# Neural-network predictions for possibly hypothetical materials (not first-principles results)

Calculations on a Tm-on-Cd substitution (TmCd) in CdInPSe [R3m] with ML-r2SCAN+rVV10 with HSE06 band edges (remark: further charges may be stable; 4f levels left out) yield a transition level above valence band (+1/0) of 1.35 eV. With ML-hybrid DFT (HSE06), we obtain for a N interstitial ($\mathrm{N_{i}}$) in Zr$_{3}$N$_{4}$ [P6$_{3}$/m] (remark: further charges may be stable) a transition level above valence band (0/-1) of 1.24 eV. With an ML model of a dielectric-dependent hybrid+SOC, we obtain for β-Al0.75Ga1.25O3/β-AlIn0.5Ga0.5O3 on β-Al0.25Ga1.75O3(001) (remark: this method failed a lab check) a hole barrier from the first layer into the second of -0.15 eV. Calculations on UVB$_{6}$O$_{13}$ [P1] with ML-DFT (r2SCAN) yield a shear modulus of 81 GPa.